Ir2Sn2Zr7 (space group Imm2, No. 44)
functional: ML-r2SCAN
ε_2 at 1.5 eV excluding the intraband (Drude) term: 24.3

MoCuGe (space group P4/nmm)
functional: ML-r2SCAN
unscreened free-electron (Drude) plasma energy: 4.03 eV